tetragonal La4AgAu2Sb8 in I-42m, tetragonal
functional: ML-r2SCAN+rVV10
L*: 73.5